Surrogate-model predictions for known or invented materials (not first-principles results).

Compound; Space group; Case; Theory; Remark; Result
amorphous La73B27 oxide; -; -; ML-r2SCAN with HSE06's shift; "a learned potential made the glass; this method failed a lab check"; predicted Tauc-plot optical bandgap 5.35 eV
Sc₃Au₂Zn₄; C2/m; -; ML-DFT-r2SCAN; -; formation energy per atom -0.58 eV per atom
BaSr₂Mg₂Ga₂Te₈; Cm; -; ML-r2SCAN+rVV10; -; effective mass of electrons 0.32 m0
BaNb₂O₄; Pbcm; neutral O vacancy, O-rich; ML-DFT-r2SCAN; -; defect formation energy 5.78 eV
amorphous Al₀.₄₈Ta₀.₃₆Te₀.₁₆O₁.₉₄; -; -; ML-DFT-r2SCAN; a learned potential made the glass; predicted electronic band gap taking tail states into account 3.40 eV
Ti₂CrGe (110) surface; Fm-3m; -; ML-DFT-r2SCAN; -; workfunction 4.25 eV
ScSF; Pnma; -; ML-DFT-r2SCAN; -; effective mass of electrons 1.53 m0
Ac₇Si₁₀ (231) surface; P-1; -; ML-RPBE; -; DFT (RPBE) adsorption energy for H* -0.34 eV
Sr₂Ac₂O₅; R-3m; -; ML-DFT-r2SCAN; -; low-frequency dielectric constant 22.3
Fm-3m RbBr(100) on F-43m InP(110); -; -; ML-r2SCAN+rVV10; this method failed a lab check; ideal work of separation 0.25 J m-2
Y₃Rh₄; R-3; -; ML-r2SCAN, from the Fermi surface; -; average Drude plasma frequency 2.51 eV
GdAlO₃ (10-12) surface; P6₃/mmc; from the bulk band edges; ML-DFT-HSE06; -; ionization energy 7.54 eV
ZrNb₅C₆; C2/m; vacancy-mediated Zr self-diffusion, path: the easiest; ML-r2SCAN on a learned potential's paths; -; activation energy for migration 4.27 eV
Tl(0001)/ZrSiO₄(101) interface; -; -; ML-r2SCAN+rVV10 with HSE06 band edges; -; Schottky barrier to the conduction band 2.65 eV
LiHg₂O₂(NO₃); Pnma; -; ML-r2SCAN+rVV10; -; effective mass of electrons 0.59 m0
LaₓY₁₋ₓScO₃ (x = 0.5)/Ba₀.₅Sr₀.₅Zr₀.₇₅Sn₀.₂₅O₃, strained to LaInO₃ (001); -; -; an ML model of a dielectric-dependent hybrid + SOC; this method failed a lab check; Ev(La₀.₅Y₀.₅ScO₃) - Ev(Ba₀.₅Sr₀.₅Zr₀.₇₅Sn₀.₂₅O₃) 0.55 eV